Estimated by a model fitted to DFT

Calculations on S on the O site paired with a O vacancy [+2] in GeO2 in P42/mnm (rutile) with estimated r2SCAN yield an energy barrier for diffusion (excluding formation) of 2.49 eV.

Calculations on one Ba atom in place of a host Hf atom paired with the Zr_Hf substitutional defect at nearest-neighbour distance in ferroelectric orthorhombic HfO2 with estimated HSE06 yield a binding energy at E_F = mid-gap of 0.04 eV.

Calculations on the Cl_i-H_i complex in bixbyite Y2O3 with ML-HSE06 yield an energy lowering upon pairing, Cl_i(0) + H_i(+1) → Cl_i–H_i(+1) of 0.27 eV.

Calculations on W_C + V_C complex in rock-salt TiC with ML-r2SCAN yield a kinetic barrier to long-range diffusion of 4.36 eV.

Calculations on the 1NN complex of Cl at a site normally held by N with the B_Si substitutional defect in sinoite (Si2N2O) with estimated HSE06 yield a binding energy of the -1 complex of 1.05 eV.

Calculations on Sr on In's site next to interstitial Li in bixbyite In2O3 with estimated HSE06 yield an energy gain upon Sr_In(0) + Li_i(+1) → Sr_In–Li_i(+1) of 0.25 eV.

Calculations on Al on Si's site next to Pd on C's site in 3C-SiC in F-43m with ML-estimated HSE06 (remark: shallow levels aren't counted) yield a +1/0 level, VBM-referenced of 1.01 eV.

Calculations on a H_i interstitial beside a Fe_Al substitution in α-Al2O3 in R-3c with ML-predicted HSE06 yield a pair binding energy at total charge 0 of 1.23 eV.

With ML-HSE06, we obtain for Ta at a site normally held by Al next to Y on the Al sublattice in wurtzite AlN in P63mc a binding energy (positive if they attract) (Ta_Al(-1) + Y_Al(0) → Ta_Al–Y_Al(-1)) of 0.62 eV.

Calculations on vacancy-mediated Na_Mg (V_Mg partner), q = -3 in rock-salt MgO with ML-r2SCAN yield an activation energy for migration of 2.04 eV.

Calculations on F on N's site next to Zn on B's site in cubic BN with surrogate HSE06 yield a binding energy in the neutral charge state of 5.29 eV.

With ML-predicted HSE06, we obtain for the nearest-neighbour configuration of one Sc atom in place of a host Al atom and a single H interstitial in zinc-blende AlAs (remark: shallow levels aren't counted) a position of the +1/-1 level above the VBM of 1.04 eV.

With ML-HSE06, we obtain for the nearest-neighbour pair of the Cd_Ga substitutional defect and interstitial H in beta-Ga2O3 in C2/m a binding energy at E_F = the conduction band's bottom of 0.69 eV.

Calculations on the Li_Ti substitutional defect and interstitial F side by side in anatase TiO2 with ML-HSE06 yield a binding energy (positive if they attract) (between neutral defects) of 1.31 eV.

With ML-predicted HSE06, we obtain for the Zn_Si-O_i complex in α-quartz SiO2 (remark: shallow levels aren't counted) a transition level above valence band (-1/-2) of 4.36 eV.

Calculations on a nearest-neighbor pair of P on the Al site and Li at a La site in rhombohedral LaAlO3 in R-3c with ML-estimated HSE06 yield a binding energy, neutral complex from neutral partners of 8.44 eV.

With ML-predicted HSE06, we obtain for a single Be interstitial and Be at an interstitial site side by side in zinc-blende GaP a binding energy at E_F = mid-gap of 0.8 eV.

With surrogate r2SCAN, we obtain for mobile interstitial Br carrying total charge -1 in zircon, ZrSiO4 a migration barrier of 0.16 eV.

With ML-predicted HSE06, we obtain for the N-on-O substitution with In substituting for Hf as its nearest neighbour in Hf0.5Zr0.5O2 in hafnia's polar orthorhombic form, with Hf and Zr in alternate (001) planes (remark: shallow levels aren't counted) a ε(0/-2) − E_V of 2.18 eV.

Calculations on the Hf_Zn-Hf_Zn complex in InGaZnO4 in P2/m (an ordered alloy) with surrogate HSE06 yield a binding energy (positive if they attract) (between neutral defects) of -0.91 eV.

Calculations on Cu_Si bound to a nearest-neighbour Si vacancy [0] in silicon with surrogate r2SCAN yield a kinetic barrier to long-range diffusion of 0.95 eV.

With surrogate HSE06, we obtain for a nearest-neighbor pair of a missing Ge atom and Zn in place of one Ge atom in diamond-cubic Ge in Fd-3m (remark: shallow levels aren't counted) an energy of the 0/-1 transition above the valence band top of 0.06 eV.

Calculations on interstitial Ca atoms with charge +2 in CdTe (zinc-blende) with ML-estimated HSE06 yield a migration enthalpy of 0.98 eV.

With surrogate HSE06, we obtain for K at a site normally held by Ga adjacent to the N interstitial in zinc-blende GaSb a binding energy in the neutral charge state of 0.89 eV.